Surrogate-model predictions

crystal, space group, system, functional, remark, result
wurtzite aluminum nitride, P63mc, nitrogen divacancy (V_N–V_N), ML-HSE, -, "pairing energy (Fermi level in the middle of the gap, isolated defects minus complex) -0.35 eV"
hexagonal lanthana, -, Al-O pair (Al_La–O_La), ML-estimated HSE, shallow levels aren't counted, transition level ε(+1/+2) measured from the VBM 0.94 eV
α-quartz silica, -, Cu-Cu pair (Cu_i–Cu_i), ML-HSE, -, "pairing energy (Cu_i (q = -1) + Cu_i (q = -1) → (Cu_i-Cu_i) (q = -2), isolated defects minus complex) 0.05 eV"
diamond cubic Si, Fd-3m, Au on Si's site next to interstitial N, estimated HSE, -, "pairing energy (Au_Si (q = -1) + N_i (q = 0) → (Au_Si-N_i) (q = -1), isolated defects minus complex) 1.41 eV"
monoclinic IGZO, P2/m, "B-Cd pair (B_Ga–Cd_In), ordered alloy", ML-estimated HSE, -, "pairing energy (neutral defects, isolated defects minus complex) 0.29 eV"
h-boron nitride, P63/mmc, In-Li pair (In_B–Li_B), surrogate HSE, -, "pairing energy (In_B (q = +1) + Li_B (q = +1) → (In_B-Li_B) (q = +2), isolated defects minus complex) 1.62 eV"
anatase TiO2, I41/amd, Y on Ti's site next to Zr on Ti's site, estimated HSE, -, "pairing energy (Y_Ti (q = +1) + Zr_Ti (q = 0) → (Y_Ti-Zr_Ti) (q = +1), isolated defects minus complex) -0.02 eV"
cubic indium phosphide, F-43m, Al-Na pair (Al_In–Na_i), surrogate HSE, -, "pairing energy (Al_In (q = 0) + Na_i (q = +1) → (Al_In-Na_i) (q = +1), isolated defects minus complex) -0.03 eV"
beta-gallium(III) oxide, -, Ca-Si pair (Ca_Ga–Si_Ga), ML-estimated HSE, shallow levels aren't counted, transition level ε(0/+1) measured from the VBM 0.53 eV
4H-SiC, P63mc, La on C's site next to Zn on Si's site, surrogate HSE, -, "pairing energy (La_C (q = +3) + Zn_Si (q = -1) → (La_C-Zn_Si) (q = +2), isolated defects minus complex) 3.2 eV"
monoclinic hafnia, -, Al-P pair (Al_Hf–P_O), ML-predicted HSE, shallow levels aren't counted, transition level ε(-2/+2) measured down from the CBM 2.68 eV
zinc-blende Si0.5Ge0.5, -, "P-for-Ge substitution complexed with the vanadium interstitial, ordered alloy", ML-HSE, shallow levels aren't counted, transition level ε(+1/+2) measured down from the CBM 0.66 eV
fluorite cerium dioxide, -, F-P pair (F_O–P_O), estimated HSE, -, "pairing energy (F_O (q = +1) + P_O (q = +7) → (F_O-P_O) (q = +8), isolated defects minus complex) -0.65 eV"
monoclinic ordered Hf0.5Zr0.5O2, Pc, "Sr-Mn pair (Sr_Zr–Mn_i), ordered alloy", ML-predicted HSE, shallow levels aren't counted, transition level ε(+3/+4) measured from the VBM 0.9 eV
theta-aluminum oxide, -, Re-K pair (Re_Al–K_i), surrogate HSE, -, "pairing energy (Re_Al (q = +2) + K_i (q = +1) → (Re_Al-K_i) (q = +3), isolated defects minus complex) -1.01 eV"
cubic carbon, Fd-3m, Al-Sb pair (Al_C–Sb_C), ML-estimated HSE, -, "pairing energy (neutral defects, isolated defects minus complex) 4.08 eV"
hexagonal gallium nitride, -, In-W pair (In_Ga–W_Ga), surrogate HSE, -, "pairing energy (In_Ga (q = 0) + W_Ga (q = 0) → (In_Ga-W_Ga) (q = 0), isolated defects minus complex) 0.05 eV"
cubic yttria, Ia-3, "S interstitial migration, bixbyite, doubly positive", estimated HSE, -, migration barrier 1.75 eV
CuAu-I ordered In0.5Ga0.5As, P-4m2, "Ag-Al pair (Ag_Ga–Al_Ga), ordered alloy", ML-HSE, shallow levels aren't counted, transition level ε(-2/-1) measured from the VBM 0.43 eV
baddeleyite (zirconium dioxide), -, F-for-O substitution complexed with the vanadium interstitial, estimated HSE, -, "pairing energy (Fermi level in the middle of the gap, isolated defects minus complex) -0.39 eV"
cubic magnesium oxide, Fm-3m, "Ag interstitial migration, rock-salt, net charge 0", estimated r²SCAN, -, migration barrier 0.28 eV
rhombohedral LAO, R-3c, vacancy-Co pair (V_La–Co_i), ML-HSE, shallow levels aren't counted, transition level ε(-1/0) measured from the VBM 2.02 eV
Cu2O, Pn-3m, La on Cu's site next to a vacancy of Cu, estimated HSE, -, "pairing energy (neutral defects, isolated defects minus complex) 2.47 eV"
cubic germanium, Fd-3m, "Pd interstitial migration, diamond-cubic, doubly positive", ML-HSE, -, migration barrier 0.5 eV